formula	method	remark	result
In0.9375Ga0.0625As0.9375Sb0.0625/Hg0.125Zn0.875S0.875Se0.125 on GaAs(001)	ML-HSE06 + spin-orbit coupling	this method failed a lab check	CBM of Hg0.125Zn0.875S0.875Se0.125 relative to In0.9375Ga0.0625As0.9375Sb0.0625 0.63 eV
Hg0.625Zn0.375S/In0.625Al0.125Ga0.25P on GaAs(001)	ML-HSE06 + spin-orbit coupling	this method failed a lab check	CBM of In0.625Al0.125Ga0.25P relative to Hg0.625Zn0.375S 1.07 eV